Crystal; Space group; Method; Absolute value of the spin polarization at E_F [%]
P3Mo2O12; Pbcn; ML-DFT (r2SCAN); 98.6
FeMn3Si; P21/m; ML-DFT (r2SCAN); 0.6
Y2MnBSn; Cm; ML-r2SCAN+rVV10; 1.0
Hf7Mn7BiAs14P5; P-1; ML-DFT (r2SCAN); 1.2